Surrogate-model predictions for real and hypothetical materials

amorphous PbZrSi alloy (atomic ratio Pb:Zr:Si = 44:38:18) | ML-r²SCAN (remark: a learned potential made the glass) | density (d) 8.27 g/cm^3